{"formula": "CdLi₂GeS₄(1 0 1) surface", "sg": "I4̄2m", "case": "from the bulk band edges", "xc": "ML-r2SCAN meta-GGA", "electron affinity (EA) [eV]": 3.20}